Learned estimates of DFT results for real and hypothetical materials (not simulated directly)

According to ML-HSE06 + spin-orbit coupling, a Hg$_{0.3125}$Mg$_{0.6875}$S$_{0.625}$Te$_{0.375}$/Al$_{0.0625}$In$_{0.9375}$As heterostructure grown on InAs(001) (remark: this method failed a lab check) has a conduction band offset of In$_{0.9375}$Al$_{0.0625}$As with respect to Hg$_{0.3125}$Mg$_{0.6875}$S$_{0.625}$Te$_{0.375}$ of -0.60 eV. According to ML-HSE06 + spin-orbit coupling, a Ga$_{0.5625}$In$_{0.4375}$Sb/InSb heterostructure grown on In$_{0.25}$Al$_{0.75}$Sb(001) (remark: this method failed a lab check) has a conduction band offset of InSb with respect to In$_{0.4375}$Ga$_{0.5625}$Sb of 0.03 eV. At the ML-HSE06 + spin-orbit coupling level, a MgSe$_{0.8125}$S$_{0.1875}$/InP heterostructure grown on InP(001) (remark: this method failed a lab check) shows a conduction band offset of InP with respect to MgS$_{0.1875}$Se$_{0.8125}$ of -0.81 eV. At the ML-HSE06 + spin-orbit coupling level, a Ga$_{0.375}$Al$_{0.625}$N/Ga$_{0.8125}$In$_{0.1875}$N heterostructure grown on GaN(0001) (remark: this method failed a lab check) shows a conduction band offset of In$_{0.1875}$Ga$_{0.8125}$N with respect to Al$_{0.625}$Ga$_{0.375}$N of -1.26 eV.